Machine-learning estimates, not calculations

According to ML-predicted r2SCAN+rVV10, the Tl(10-11) [P63/mmc]/ScAlCO(01-12) [R-3m] interface (remark: this method failed a lab check: work of separation) has a work of interfacial separation of 0.7 J/m^2.
According to ML-predicted r2SCAN+rVV10, the Pt2B(0001) [P63/mmc]/GeTe(11-20) [R3m] interface (remark: this method failed a lab check: work of separation) has a work of interfacial separation of 1.8 J/m^2.
At the ML-predicted r2SCAN+rVV10 level, P3221 SiO2(01-11) on Pmmm KAuO2(001) shows a work of interfacial separation of 0.8 J/m^2.
According to ML-predicted r2SCAN+rVV10, the Au(111) [Fm-3m]/LaZn5(0001) [P6/mmm] interface has a work of interfacial separation of 2.9 J/m^2.
According to ML-predicted r2SCAN+rVV10, the Fe(100) [Im-3m]/TaC(100) [Fm-3m] interface has a work of interfacial separation of 3 J/m^2.
According to ML-predicted r2SCAN+rVV10, Pm-3m YB6(110) on I4/mcm CuAl2(110) has a work of interfacial separation of 2 J/m^2.
At the ML-predicted r2SCAN+rVV10 level, the Bi2Sn2O7(110) [Fd-3m]/Rb2TeCl6(100) [Fm-3m] interface shows a work of interfacial separation of 0.2 J/m^2.
According to ML-predicted r2SCAN+rVV10, the KO(110) [Cmce]/ThSiO4(100) [I41/amd] interface has a work of interfacial separation of 1.2 J/m^2.
According to ML-predicted r2SCAN+rVV10, the Ca2SiO4(100) [Pnma]/BeS(110) [F-43m] interface has a work of interfacial separation of 1.6 J/m^2.
At the ML-predicted r2SCAN+rVV10 level, P63mc PbI2(0001) [4H polytype] on R-3 ZnTiO3(0001) shows a work of interfacial separation of 0.3 J/m^2.
According to ML-predicted r2SCAN+rVV10, the HgIn(11-20) [R-3m]/PdHg(101) [P4/mmm] interface has a work of interfacial separation of 1.6 J/m^2.
At the ML-predicted r2SCAN+rVV10 level, the Ru(0001) [P63/mmc]/Bi2Te3(0001) [R-3m] interface (remark: this method failed a lab check: work of separation) shows a work of interfacial separation of 1.6 J/m^2.
According to ML-predicted r2SCAN+rVV10, the Bi4Si3O12(100) [I-43d]/Rb2TeCl6(100) [Fm-3m] interface has a work of interfacial separation of 0.4 J/m^2.
According to ML-predicted r2SCAN+rVV10, Cmcm HfTe5(010) on R-3m NaYS2(10-11) (remark: this method failed a lab check: work of separation) has a work of interfacial separation of 0.3 J/m^2.
According to ML-predicted r2SCAN+rVV10, the LaSb(100) [Fm-3m]/CuAu(110) [P4/mmm] interface has a work of interfacial separation of 1.7 J/m^2.
At the ML-predicted r2SCAN+rVV10 level, the Ir2Si(100) [Pnma]/SrTl(110) [Pm-3m] interface shows a work of interfacial separation of 2.9 J/m^2.
At the ML-predicted r2SCAN+rVV10 level, the Hf(0001) [P63/mmc]/YB6(110) [Pm-3m] interface shows a work of interfacial separation of 4.4 J/m^2.
According to ML-predicted r2SCAN+rVV10, the Cu6Sn5(100) [C2/c]/KMgH3(110) [Pm-3m] interface (remark: this method failed a lab check: work of separation) has a work of interfacial separation of 0.9 J/m^2.
At the ML-predicted r2SCAN+rVV10 level, the Nb3Ge(111) [Pm-3n]/MgS(100) [Fm-3m] interface (remark: this method failed a lab check: work of separation) shows a work of interfacial separation of 1.4 J/m^2.
According to ML-predicted r2SCAN+rVV10, the Ru(10-10) [P63/mmc]/NbN(10-10) [P-6m2] interface has a work of interfacial separation of 3.4 J/m^2.
According to ML-predicted r2SCAN+rVV10, the In(101) [I4/mmm]/Nb2Se9(010) [P-1] interface (remark: this method failed a lab check: work of separation) has a work of interfacial separation of 0.6 J/m^2.
According to ML-predicted r2SCAN+rVV10, the Y3Ge5(001) [Fdd2]/NiMnSb(100) [F-43m] interface has a work of interfacial separation of 3 J/m^2.
At the ML-predicted r2SCAN+rVV10 level, the HoAs(100) [Fm-3m]/WTe2(001) [Pmn21] interface shows a work of interfacial separation of 0.4 J/m^2.
At the ML-predicted r2SCAN+rVV10 level, the Cs2TeCl6(110) [Fm-3m]/K2PdCl4(201) [P4/mmm] interface shows a work of interfacial separation of 0.3 J/m^2.
According to ML-predicted r2SCAN+rVV10, a Cu3Au(111)/polar orthorhombic hafnia-type HfO2(210) stack (remark: this method failed a lab check: a work of adhesion's change between two substrates) has a work of separation (WoS) of 1 J/m^2.
According to ML-predicted r2SCAN+rVV10, the RbErS2(10-14) [R-3m]/WSe2(0001) [P63/mmc] interface has a work of interfacial separation of 0.3 J/m^2.
At the ML-predicted r2SCAN+rVV10 level, the FeNi3(110) [Pm-3m]/Ga2O3(01-12) [R-3c] interface (remark: this method failed a lab check: work of separation) shows a work of interfacial separation of 2.2 J/m^2.
According to ML-predicted r2SCAN+rVV10, Pm-3m MgPd(110) on Im-3m Ra(110) has a work of interfacial separation of 1.4 J/m^2.
According to ML-predicted r2SCAN+rVV10, the Nb5Ge3(211) [I4/mcm]/Ca2PI(0001) [R-3m] interface (remark: this method failed a lab check: work of separation) has a work of interfacial separation of 0.7 J/m^2.
According to ML-predicted r2SCAN+rVV10, the NiAl(110) [Pm-3m]/SiO2(01-11) [P3221] interface (remark: this method failed a lab check: work of separation) has a work of interfacial separation of 1.6 J/m^2.
According to ML-predicted r2SCAN+rVV10, the Ti(0001) [P63/mmc]/KErS2(0001) [R-3m] interface (remark: this method failed a lab check: work of separation) has a work of interfacial separation of 0.4 J/m^2.
According to ML-predicted r2SCAN+rVV10, the PrOCl(001) [P4/nmm]/LuNiSb(100) [F-43m] interface has a work of interfacial separation of 0.5 J/m^2.